Machine-learning estimates, not calculations

At the estimated HSE06 level, Pd on Si's site next to interstitial Si in diamond cubic Si (Fd-3m) (remark: shallow levels aren't counted) shows a 0/-1 thermodynamic level below the CBM of 0.18 eV.